Surrogate-model predictions

estimated r²SCAN+rVV10 predicts that GdAlO3(110) (Pnma) covered by SiTe2(0001) (P-3m1) (remark: this method failed a lab check: work of separation) has a work of separation (WoS) of 0.4 J/m^2.
estimated r²SCAN+rVV10 predicts that LuN(100) (Fm-3m) covered by BAs(100) (F-43m) has a work of separation (WoS) of 2.6 J/m^2.